Please note that all values here are machine-learned estimates of the indicated method's results, not actual calculations or measurements. Some random noise has been added.

The surrogate r²SCAN+rVV10 value of the work of separation (relaxed separated slabs minus the joined interface, per unit area, with the impurity on its preferred side) for Co(0001) on Ti-terminated PbTiO3(100) with silicon at 12.2 atoms per nm² between them (remark: this method failed a lab check: a work of adhesion's change between two substrates) is 0.8 J/m2.
Density functional theory with surrogate r²SCAN+rVV10 puts the impurity-modified work of separation for CuZn(110) bonded to Ni2Si(210) with fluorine at 0.70 monolayer coverage in between (remark: this method has passed no lab check, and failed one on pairs that react) at 1.03 J/m2.
We consider Ba(110) on TiC(110) with nitrogen at 1/3 monolayer coverage trapped beneath the film (remark: this method has passed no lab check, and failed one on pairs that react), for which the surrogate r²SCAN+rVV10 relaxed film-substrate work of separation is about 1.9 J/m2.
The surrogate r2SCAN value of the work of separation after relaxation for Tl(0001)/W2C(111) with nitrogen at an areal density of 8.8 nm^-2 between film and substrate (remark: not checked against measurements) is 0.8 J/m2.
Applied to Nb(110) on Ti-terminated Ti5Si3(0001) with an amount of titanium equivalent to 0.39 ML where the two meet (remark: this method has passed no lab check, and failed one on pairs that react), surrogate r²SCAN+rVV10 gives the relaxed separation work (lower of the values for leaving the impurity on the film or on the substrate) as 3.9 J/m2.
For reference, the surrogate r²SCAN+rVV10 film-substrate work of separation (including relaxation, with the impurity remaining on the surface where it is more stable) for ZrO2-terminated BaZrO3(001) coated with Ag(111), with nitrogen at 1/4 monolayer coverage at the boundary (remark: this method failed a lab check: a work of adhesion's change between two substrates) is 0.5 J/m2.
We report the surrogate r²SCAN+rVV10 relaxed film-substrate work of separation for Ti-terminated TiB2(0001) coated with Al3Sc(111), with fluorine impurities at 4.9e14 cm⁻² at the boundary (remark: this method has passed no lab check, and failed one on pairs that react) as about 1.8 J/m2.
For a system consisting of TiAl(101) on YF3(010) with sulfur at an areal density of 2.7 nm^-2 trapped beneath the film (remark: not checked against measurements), the surrogate r2SCAN relaxed work of separation (impurity left on the energetically preferred surface) is about 0.1 J/m2.
The surrogate r²SCAN+rVV10 functional places the relaxed separation energy per unit area for a film of Ag(111) on LaInO3(010) with oxygen impurities at 5.9e14 cm⁻² at the interface (remark: this method failed a lab check: a work of adhesion's change between two substrates) at 1.91 J/m2.
Evaluating the work of separation (relaxed separated slabs minus the joined interface, per unit area, with the impurity on its preferred side) for the Ir(001)-on-ReO3(110) interface carrying 2.5 chlorine atoms per square nanometre (remark: this method has passed no lab check, and failed one on pairs that react) with surrogate r²SCAN+rVV10 gives about 1.1 J/m2.
Entry for Ta-terminated tungsten carbide-structured TaN(0001) coated with Cu(111), with a sheet density of 1.2e15 zirconium atoms per cm² at the boundary (remark: not checked against measurements): surrogate r2SCAN relaxed work of adhesion = 2.9 J/m2.
When a layer of CuZn(110) on a substrate of MgO(110) with nitrogen at a coverage of 1/2 ML sandwiched between them (remark: this method failed a lab check: a work of adhesion's change between two substrates) is treated with surrogate r²SCAN+rVV10, the impurity-modified work of separation is 1.6 J/m2.
Turning to Pb(001) on Mo2C(101) with 7.1e14 atoms/cm² of boron trapped beneath the film (remark: not checked against measurements), the surrogate r2SCAN work of adhesion (energy per area to part the interface into relaxed surfaces, leaving the impurity where the energy is lower) amounts to 1.3 J/m2.
Within surrogate r2SCAN, the relaxed work of separation (cost per unit area of detaching the film, with the impurity on the more favourable face) for an interface holding fluorine at 3/4 monolayer coverage between Ga(010) and CoSi(001) (remark: not checked against measurements) comes to 1.47 J/m2.
The surrogate r²SCAN+rVV10 result for the work of separation after relaxation of an interface holding a sheet density of 4.4e14 zirconium atoms per cm² between Be(0001) and KBr(110) (remark: this method failed a lab check: a work of adhesion's change between two substrates) is about 0.5 J/m2.
